Neural-network predictions for known or invented materials.

According to ML-r2SCAN with HSE06 band edges, Sn_{Si} in Zn₂SnSiAs₄ (space group I4̄) (growth conditions most conducive to defect formation) (remark: further charges may be stable) has a charge-state 0 formation energy (EF at the VB maximum) of 0.01 eV.
According to ML-r2SCAN with HSE06 band edges, Va_{Ge} in BeGeAsP (space group I2₁2₁2₁) (growth conditions most conducive to defect formation) (remark: further charges may be stable) has a charge-state 0 formation energy (EF at the VB maximum) of 1.90 eV.
At the ML-r2SCAN with HSE06 band edges level, Er_{Ti} in ErTiO₄Cl (space group C2/m) (growth conditions most conducive to defect formation) (remark: further charges may be stable) shows a charge-state 0 formation energy (EF at the VB maximum) of 2.71 eV.
At the ML-r2SCAN with HSE06 band edges level, Al_{B} in SrMgB₂O₅ (space group P2₁/c) (growth conditions most conducive to defect formation) (remark: further charges may be stable) shows a charge-state 0 formation energy (EF at the VB maximum) of 1.29 eV.
At the ML-r2SCAN with HSE06 band edges level, Zr_{Sc} in HgSc₂Se₄ (space group Fd3̄m) (growth conditions most conducive to defect formation) (remark: further charges may be stable) shows a charge-state 0 formation energy (EF at the VB maximum) of 0.18 eV.
According to ML-r2SCAN with HSE06 band edges, Cr_{Na} in NaZnP (space group P4/nmm) (growth conditions most conducive to defect formation) (remark: further charges may be stable) has a charge-state 0 formation energy (EF at the VB maximum) of 1.37 eV.
At the ML-r2SCAN+rVV10 with HSE06 band edges level, Va_{O} in TiCO₃ (space group P2₁/m) (growth conditions most conducive to defect formation) (remark: further charges may be stable) shows a charge-state 0 formation energy (EF at the VB maximum) of 2.57 eV.
According to ML-r2SCAN+rVV10 with HSE06 band edges, Co_{Zn} in spinel ZnCo₂S₄ (growth conditions most conducive to defect formation) (remark: further charges may be stable) has a charge-state 0 formation energy (EF at the VB maximum) of 0.06 eV.
At the ML-r2SCAN with HSE06 band edges level, As on Se's site in CuBSe2 (space group I-42d) (in the growth that favours it most) (remark: further charges may be stable) shows a charge-state 0 formation energy (EF at the VB maximum) of 0.88 eV.
According to ML-r2SCAN+rVV10 with HSE06 band edges, Sn_{Te} in SnTe (space group Pnma) (growth conditions most conducive to defect formation) (remark: further charges may be stable) has a charge-state 0 formation energy (EF at the VB maximum) of 1.30 eV.
At the ML-r2SCAN with HSE06 band edges level, Si_{B} in Rb₂B₂AuS₃ (space group P2/c) (growth conditions most conducive to defect formation) (remark: further charges may be stable) shows a charge-state 0 formation energy (EF at the VB maximum) of 1.83 eV.
According to ML-r2SCAN with HSE06 band edges, O_{F} in Ag₃HfF₇ (space group Cm) (growth conditions most conducive to defect formation) (remark: further charges may be stable) has a charge-state 0 formation energy (EF at the VB maximum) of 1.74 eV.
At the ML-r2SCAN with HSE06 band edges level, S on N's site in Hf2ON2 (space group P1) (in the growth that favours it most) (remark: further charges may be stable) shows a charge-state 0 formation energy (EF at the VB maximum) of 3.22 eV.
According to ML-r2SCAN with HSE06 band edges, interstitial H in Na3BP2 (space group P21/c) (in the growth that favours it most) (remark: further charges may be stable) has a charge-state 0 formation energy (EF at the VB maximum) of 1.64 eV.
According to ML-r2SCAN+rVV10 with HSE06 band edges, C_{Sb} in SbPS₄ (space group P1̄) (growth conditions most conducive to defect formation) (remark: further charges may be stable) has a charge-state 0 formation energy (EF at the VB maximum) of 2.14 eV.
According to ML-r2SCAN with HSE06 band edges, Va_{Cu} in Cu₂PbSnSe₃S (space group Cm) (growth conditions most conducive to defect formation) (remark: further charges may be stable) has a charge-state 0 formation energy (EF at the VB maximum) of 0.65 eV.
At the ML-r2SCAN with HSE06 band edges level, Va_{O} in Al₂Cr₃O₁₂ (space group Pbcn) (growth conditions most conducive to defect formation) (remark: further charges may be stable) shows a charge-state 0 formation energy (EF at the VB maximum) of 2.62 eV.
According to ML-r2SCAN with HSE06 band edges, Va_{F} in fluorite CaF₂ (growth conditions most conducive to defect formation) (remark: further charges may be stable) has a charge-state 0 formation energy (EF at the VB maximum) of 0.95 eV.
At the ML-r2SCAN with HSE06 band edges level, V on Mg's site in Mg3SeS2 (space group Immm) (in the growth that favours it most) (remark: further charges may be stable) shows a charge-state 0 formation energy (EF at the VB maximum) of 0.33 eV.
At the ML-r2SCAN with HSE06 band edges level, H_{Te} in Cu₂HfTe₂Se (space group C2/m) (growth conditions most conducive to defect formation) (remark: further charges may be stable) shows a charge-state 0 formation energy (EF at the VB maximum) of 2.41 eV.
At the ML-r2SCAN with HSE06 band edges level, N on O's site in Y3ScO6 (space group R-3) (in the growth that favours it most) (remark: further charges may be stable) shows a charge-state 0 formation energy (EF at the VB maximum) of 2.28 eV.
According to ML-r2SCAN with HSE06 band edges, Ba_{Ta} in LuTaO₄ (space group P2/c) (growth conditions most conducive to defect formation) (remark: further charges may be stable) has a charge-state 0 formation energy (EF at the VB maximum) of 6.00 eV.
At the ML-r2SCAN with HSE06 band edges level, Tb vacancy in TbOCl (space group P4/nmm) (in the growth that favours it most) (remark: further charges may be stable) shows a charge-state 0 formation energy (EF at the VB maximum) of 5.67 eV.
According to ML-r2SCAN with HSE06 band edges, Si_{Ga} in chalcopyrite GaAlP₂ (growth conditions most conducive to defect formation) (remark: further charges may be stable) has a charge-state 0 formation energy (EF at the VB maximum) of 1.09 eV.
At the ML-r2SCAN+rVV10 with HSE06 band edges level, Mg vacancy in Ag2MgSnSe4 (space group Pmn21) (in the growth that favours it most) (remark: further charges may be stable) shows a charge-state 0 formation energy (EF at the VB maximum) of 1.64 eV.
At the ML-r2SCAN with HSE06 band edges level, N_{S} in Rb₂CdSiSe₂S₂ (space group C2) (growth conditions most conducive to defect formation) (remark: further charges may be stable) shows a charge-state 0 formation energy (EF at the VB maximum) of 3.08 eV.
At the ML-r2SCAN+rVV10 with HSE06 band edges level, Ga_{S} in Ga₂S₃ (space group R3̄m) (growth conditions most conducive to defect formation) (remark: further charges may be stable) shows a charge-state 0 formation energy (EF at the VB maximum) of 1.76 eV.
According to ML-r2SCAN with HSE06 band edges, F_{S} in SrMg₂S₃ (space group P3̄m1) (growth conditions most conducive to defect formation) (remark: further charges may be stable) has a charge-state 0 formation energy (EF at the VB maximum) of 1.61 eV.
According to ML-r2SCAN with HSE06 band edges, N_{O} in Pb₃GeO₅ (space group P2₁) (growth conditions most conducive to defect formation) (remark: further charges may be stable) has a charge-state 0 formation energy (EF at the VB maximum) of 3.17 eV.
According to ML-r2SCAN+rVV10 with HSE06 band edges, Cs_{Sn} in CsSnP₃ (space group R3̄m) (growth conditions most conducive to defect formation) (remark: further charges may be stable) has a charge-state 0 formation energy (EF at the VB maximum) of 2.78 eV.
At the ML-r2SCAN+rVV10 with HSE06 band edges level, Va_{In} in Ag₂GaInSe₄ (space group I4̄) (growth conditions most conducive to defect formation) (remark: further charges may be stable) shows a charge-state 0 formation energy (EF at the VB maximum) of 2.20 eV.
According to ML-r2SCAN with HSE06 band edges, C_{As} in Ta₄Co₅As₅ (space group I4̄) (growth conditions most conducive to defect formation) (remark: further charges may be stable) has a charge-state 0 formation energy (EF at the VB maximum) of 4.30 eV.